Machine-learning estimates, not calculations

Formula & Theory & Remark & Work of separation [J/m²] \\
\hline
P6/mmm MgB2 (10-10)/Fm-3m MnS (100) interface & ML-estimated r2SCAN+rVV10 & this method failed a lab check: work of separation & 1.52 \\
Cmcm FeAl6 (100)/P2_1/m HfS3 (001) interface & ML-estimated r2SCAN+rVV10 & this method failed a lab check: work of separation & 1.17 \\
Cmmm Nb5B6 (010)/Pnma MgB4 (101) interface & ML-estimated r2SCAN+rVV10 & this method failed a lab check: work of separation & 3.27 \\
R-3m Bi (0001)/P4/mmm FePt (100) interface & ML-estimated r2SCAN+rVV10 & - & 2.04 \\